ML estimates for possibly hypothetical materials (not simulated directly)

ML-r2SCAN+rVV10 run on ordered InSb0.2As0.8 [I-4], neutral V_In, indium-rich environment finished: formation energy E_f = 3.2 eV
ML-r2SCAN meta-GGA run on CaRhSi3 [I4mm], neutral Rh vacancy, Rh-rich finished: formation energy E_f = 3.4 eV
ML-r2SCAN meta-GGA run on YPdGe [Pnma], neutral V_Y, yttrium-rich environment finished: formation energy E_f = 3.9 eV
ML-r2SCAN meta-GGA run on ordered Hf0.5Ti0.5N [P6_3/mmc], neutral V_N, nitrogen-rich environment finished: formation energy E_f = 3.7 eV